rhombohedral Ba$_2$MgRh in R3m by ML-r2SCAN+rVV10 => Young's modulus 12.6 GPa
tetragonal Cu$_2$HfO$_4$ in I4$_1$/a by ML-r2SCAN => Young's modulus 222 GPa
Ta4Pd2Rh7Pt7 in P4/mmm by ML-r2SCAN => Young's modulus 329 GPa
LaCa2As in Cmcm by ML-r2SCAN => Young's modulus 53 GPa
monoclinic Pt$_8$GeCu$_2$ in C2/m by ML-r2SCAN => Young's modulus 169 GPa
orthorhombic Dy$_2$Zn$_2$Al in Ama2 by ML-r2SCAN => Young's modulus 99 GPa
hexagonal Y$_3$Mg$_3$CuZnRu in P-6 by ML-r2SCAN => Young's modulus 68 GPa
orthorhombic Sr$_2$BiO$_3$ in Immm by ML-r2SCAN => Young's modulus 100 GPa